{"compound": "GdSi contact to ZnTe(110)", "method": "ML-DFT-r2SCAN", "interfacial energy [J/m^2]": -0.27}
{"compound": "FeAl on Si(110), with segregated Ca", "method": "ML-DFT-r2SCAN", "interfacial energy [J/m^2]": 0.47}
{"compound": "HfB2 contact to AlSb(001)", "method": "ML-DFT-r2SCAN", "interfacial energy [J/m^2]": 2.22}
{"compound": "Y3Ge5 on c-BN(001)", "method": "ML-DFT-r2SCAN", "interfacial energy [J/m^2]": 3.16}
{"compound": "MgRh contact to Si(001), with Sr segregation", "method": "ML-DFT-r2SCAN", "interfacial energy [J/m^2]": -0.78}
{"compound": "IrSn contact to Ga2AsSb(110)", "method": "ML-DFT-r2SCAN", "interfacial energy [J/m^2]": 0.52}
{"compound": "NbIr on Ge(001)", "method": "ML-DFT-r2SCAN", "interfacial energy [J/m^2]": 0.88}
{"compound": "Os on O-terminated diamond(110)", "method": "ML-DFT-r2SCAN", "interfacial energy [J/m^2]": 3.22}
{"compound": "PtAl2 contact to Ga2AsSb(110)", "method": "ML-DFT-r2SCAN", "interfacial energy [J/m^2]": 0.78}
{"compound": "La5Si3 on CdTe(110)", "method": "ML-DFT-r2SCAN", "interfacial energy [J/m^2]": -1.37}
{"compound": "Cr3Si contact to H-terminated diamond(001)", "method": "ML-DFT-r2SCAN", "interfacial energy [J/m^2]": 3.03}
{"compound": "Ti3Ga contact to 4H-SiC(000-1)", "method": "ML-DFT-r2SCAN", "interfacial energy [J/m^2]": 0.38}